Surrogate-model predictions

estimated HSE06 run on MgO [Fm-3m], one Li atom in place of a host Mg atom immediately neighbouring substitutional As on the O site finished: binding energy (positive if they attract) (As_O(+1) + Li_Mg(-1) → As_O–Li_Mg(0)) = 1.13 eV